Estimates for ideal, clean interfaces

Q: What does surrogate r2SCAN+rVV10 give for P21/c As2Se3(010) on I4/mmm Ba2ZnN2(001)?
A: The separation work is 0.78 J/m^2.

Task: estimate the surrogate r2SCAN+rVV10 result for a C49 ZrSi2(021)/cubic Pd3Sn(110) junction.
Answer: separation work 3.45 J/m^2

Q: What does surrogate r2SCAN+rVV10 give for Fm-3m Co2FeAl(100) on Pm-3m Ba3SnO(100)?
A: The separation work is 2.37 J/m^2.

Q: What does surrogate r2SCAN+rVV10 give for a tetragonal InBi(001)/tetragonal TiAl3(001) junction?
A: The separation work is 1.42 J/m^2.

Task: estimate the surrogate r2SCAN+rVV10 result for a rhombohedral RbNdS2(10-11)/cubic SiGe(110) junction.
Answer: separation work 0.77 J/m^2

Q: What does surrogate r2SCAN+rVV10 give for a cubic TmMg(100)/tetragonal ZrO2(101) junction (remark: this method failed a lab check: work of separation)?
A: The separation work is 1.94 J/m^2.

Q: What does surrogate r2SCAN+rVV10 give for Pm-3m TiIr3(100) on P-3m1 Nd2O3(0001) (remark: this method failed a lab check: work of separation)?
A: The separation work is 1.95 J/m^2.

Task: estimate the surrogate r2SCAN+rVV10 result for I41/amd Sn(100) on Pm-3m BaNbO3(111).
Answer: separation work 2.22 J/m^2

Task: estimate the surrogate r2SCAN+rVV10 result for the interface between Cd(0001) and BN(110) (zinc blende structure) (remark: this method failed its lab check).
Answer: ideal work of separation (W_sep) 0.64 J/m^2

Task: estimate the surrogate r2SCAN+rVV10 result for a hexagonal Hf(10-10)/fcc Au(110) junction.
Answer: separation work 4.17 J/m^2

Task: estimate the surrogate r2SCAN+rVV10 result for a bcc V(110)/tetragonal Pd4Se(100) junction.
Answer: separation work 4.87 J/m^2

Q: What does surrogate r2SCAN+rVV10 give for I4/mmm MoSi2(101) on Pmn21 Te2SO7(010) (remark: this method failed a lab check: work of separation)?
A: The separation work is 0.85 J/m^2.

Q: What does surrogate r2SCAN+rVV10 give for a monoclinic MoO2(10-1)/hexagonal InGaO3(0001) junction (remark: this method failed a lab check: work of separation)?
A: The separation work is 1.65 J/m^2.

Q: What does surrogate r2SCAN+rVV10 give for TiAl(101) on NaCl(001) (rock salt structure) (remark: this method failed a lab check: a work of adhesion's change between two substrates)?
A: The ideal work of separation (W_sep) is 0.35 J/m^2.

Q: What does surrogate r2SCAN+rVV10 give for a trigonal Ni2In3(10-10)/L12 CuAu3(110) junction?
A: The separation work is 2.66 J/m^2.

Task: estimate the surrogate r2SCAN+rVV10 result for a tetragonal TaP(001)/hexagonal Ti2AlC(0001) junction.
Answer: separation work 4.53 J/m^2

Task: estimate the surrogate r2SCAN+rVV10 result for a cubic TiW(110) [bcc (110)]/cubic C(111) junction (remark: this method failed a lab check: work of separation).
Answer: separation work 6.67 J/m^2

Q: What does surrogate r2SCAN+rVV10 give for a tetragonal MnPd(101)/cubic FeS2(100) junction (remark: this method failed a lab check: work of separation)?
A: The separation work is 1.92 J/m^2.

Q: What does surrogate r2SCAN+rVV10 give for a tetragonal PbClF(001)/tetragonal Cu2S(101) junction?
A: The separation work is 0.37 J/m^2.

Task: estimate the surrogate r2SCAN+rVV10 result for a tetragonal MnIr(110)/hexagonal Be(10-10) junction.
Answer: separation work 4.37 J/m^2

Task: estimate the surrogate r2SCAN+rVV10 result for the interface between RuAl(110) and Ta-ended TaN(10−11) (tungsten carbide structure) (remark: this method has passed no lab check, and failed one on pairs that react).
Answer: ideal work of separation (W_sep) 4.5 J/m^2

Q: What does surrogate r2SCAN+rVV10 give for a cubic MgPd(111)/bcc Ta(110) junction?
A: The separation work is 3.55 J/m^2.

Task: estimate the surrogate r2SCAN+rVV10 result for Pm-3m YMg(100) on P21/c MoO2(10-1).
Answer: separation work 3.43 J/m^2

Q: What does surrogate r2SCAN+rVV10 give for a cubic BaSnO3(100)/cubic Ag2O(100) junction?
A: The separation work is 1.86 J/m^2.

Q: What does surrogate r2SCAN+rVV10 give for Fm-3m Co2FeAl(111) on P42/mnm FeF2(110) (remark: this method failed a lab check: work of separation)?
A: The separation work is 1.06 J/m^2.

Task: estimate the surrogate r2SCAN+rVV10 result for P42/mnm MoO2(001) on Pm-3m CsPbCl3(100) (remark: this method failed a lab check: work of separation).
Answer: separation work 0.96 J/m^2

Q: What does surrogate r2SCAN+rVV10 give for a hexagonal Nb3Se4(11-20)/fcc Ni(110) junction?
A: The separation work is 1.77 J/m^2.

Q: What does surrogate r2SCAN+rVV10 give for a hexagonal Tm(0001)/hexagonal HfB2(10-11) junction?
A: The separation work is 3.45 J/m^2.

Q: What does surrogate r2SCAN+rVV10 give for Pna21 ZnGeN2(010) on R-3c Ga2O3(01-12)?
A: The separation work is 3.06 J/m^2.

Task: estimate the surrogate r2SCAN+rVV10 result for an orthorhombic ZnGeN2(010)/aragonite-type NdBO3(100) junction.
Answer: separation work 1.39 J/m^2

Task: estimate the surrogate r2SCAN+rVV10 result for a cubic NaBr(110)/orthorhombic Sr2In2O5(100) junction.
Answer: separation work 0.67 J/m^2

Task: estimate the surrogate r2SCAN+rVV10 result for a tetragonal CuGaS2(101)/perovskite CaSnO3(001) junction.
Answer: separation work 1.32 J/m^2